- YZn deposited on Si(100), with Au segregated at the interface: ML-r2SCAN with HSE06 band edges (remark: this method failed a lab check) n-type Schottky barrier 0.2 eV
- Y3Au2 on AlGaN2(000-1): ML-r2SCAN with HSE06 band edges (remark: this method failed a lab check) n-type Schottky barrier 1.7 eV
- Au3In deposited on Ge(110): ML-r2SCAN with HSE06 band edges (remark: this method failed a lab check) n-type Schottky barrier 0.7 eV
- K deposited on SiGe(110): ML-r2SCAN with HSE06 band edges (remark: this method failed a lab check) n-type Schottky barrier 0.8 eV
- SrSi deposited on β-Ga2O3(001): ML-r2SCAN with HSE06 band edges (remark: this method failed a lab check) n-type Schottky barrier -0.2 eV
- Mo2B on ZnO(000-1): ML-r2SCAN with HSE06 band edges (remark: this method failed a lab check) n-type Schottky barrier 0.0 eV
- TiOs deposited on GaN(0001): ML-r2SCAN with HSE06 band edges (remark: this method failed a lab check) n-type Schottky barrier 0.3 eV
- ScSe on InAlP2(110): ML-r2SCAN with HSE06 band edges (remark: this method failed a lab check) n-type Schottky barrier 1.1 eV
- HfSi deposited on Cd2SeTe(110): ML-r2SCAN with HSE06 band edges (remark: this method failed a lab check) n-type Schottky barrier -0.2 eV
- HfSi2 deposited on 4H-SiC(0001): ML-r2SCAN with HSE06 band edges (remark: this method failed a lab check) n-type Schottky barrier 1.2 eV
- LaRh2 deposited on Si(100), with Be segregated at the interface: ML-r2SCAN with HSE06 band edges (remark: this method failed a lab check) n-type Schottky barrier 0.5 eV
- ScIn3 deposited on GaSb(100): ML-r2SCAN with HSE06 band edges (remark: this method failed a lab check) n-type Schottky barrier 0.1 eV
- Ir deposited on c-BN(001): ML-r2SCAN with HSE06 band edges (remark: this method failed a lab check) n-type Schottky barrier 3.5 eV
- W5Si3 deposited on InP(100): ML-r2SCAN with HSE06 band edges (remark: this method failed a lab check) n-type Schottky barrier 0.4 eV
- NbS deposited on GaN(0001): ML-r2SCAN with HSE06 band edges (remark: this method failed a lab check) n-type Schottky barrier 0.1 eV
- NbB2 deposited on F-terminated diamond(100): ML-r2SCAN with HSE06 band edges (remark: this method failed a lab check) n-type Schottky barrier 1.1 eV
- ErAu2 deposited on 6H-SiC(0001): ML-r2SCAN with HSE06 band edges (remark: this method failed a lab check; 4f levels left out) n-type Schottky barrier 1.2 eV
- HfNi2Ga deposited on Ga2AsP(110): ML-r2SCAN with HSE06 band edges (remark: this method failed a lab check) n-type Schottky barrier 1.0 eV
- La4Rh3 deposited on Ge(111): ML-r2SCAN with HSE06 band edges (remark: this method failed a lab check) n-type Schottky barrier 0.4 eV
- YCu2 deposited on AlGaAs2(001): ML-r2SCAN with HSE06 band edges (remark: this method failed a lab check) n-type Schottky barrier 0.6 eV
- RuZn3 on AlGaN2(0001): ML-r2SCAN with HSE06 band edges (remark: this method failed a lab check) n-type Schottky barrier 1.9 eV
- Hf5Ge3 deposited on GaN(10-10): ML-r2SCAN with HSE06 band edges (remark: this method failed a lab check) n-type Schottky barrier 0.7 eV
- YGa on c-BN(001): ML-r2SCAN with HSE06 band edges (remark: this method failed a lab check) n-type Schottky barrier 3.2 eV
- YPt2 deposited on O-terminated diamond(110): ML-r2SCAN with HSE06 band edges (remark: this method failed a lab check) n-type Schottky barrier 3.8 eV
- V2AlC on AlSb(001): ML-r2SCAN with HSE06 band edges (remark: this method failed a lab check) n-type Schottky barrier 0.9 eV
- TaRu deposited on diamond(100): ML-r2SCAN with HSE06 band edges (remark: this method failed a lab check) n-type Schottky barrier 4.2 eV
- TaPd2 on ZnSe(001): ML-r2SCAN with HSE06 band edges (remark: this method failed a lab check) n-type Schottky barrier 1.2 eV
- GdSi deposited on AlGaSb2(110): ML-r2SCAN with HSE06 band edges (remark: this method failed a lab check; 4f levels left out) n-type Schottky barrier 0.3 eV
- MoPt2Si3 deposited on β-Ga2O3(100): ML-r2SCAN with HSE06 band edges (remark: this method failed a lab check) n-type Schottky barrier 0.4 eV
- Ni2B deposited on ZnTe(001): ML-r2SCAN with HSE06 band edges (remark: this method failed a lab check) n-type Schottky barrier 1.4 eV
- ErSb deposited on O-terminated diamond(100): ML-r2SCAN with HSE06 band edges (remark: this method failed a lab check; 4f levels left out) n-type Schottky barrier 3.4 eV
- ZrMo2 deposited on AlGaN2(10-10): ML-r2SCAN with HSE06 band edges (remark: this method failed a lab check) n-type Schottky barrier 1.6 eV